{"compound": "Al5As3Te3 (22-1)", "space_group": "Cm", "method": "ML-r²SCAN+rVV10", "surface energy [J/m2]": 0.71}
{"compound": "CdS(11-20) (P63mc) with a Be(0001) (P63/mmc) overlayer", "method": "ML-r²SCAN+rVV10 with HSE06 band edges", "remark": "this method failed a lab check", "electron barrier [eV]": -0.02}
{"compound": "BaZrO3/KNbO3 heterojunction (substrate: LaGaO3(001))", "method": "an ML model of a dielectric-dependent hybrid + SOC", "remark": "this method failed a lab check", "hole barrier from the first layer into the second [eV]": -0.13}
{"compound": "Ag(111) on Li3PO4(110) (lithiophosphate structure)", "method": "ML-r²SCAN+rVV10", "remark": "this method failed a lab check", "work of separation [J/m²]": 0.44}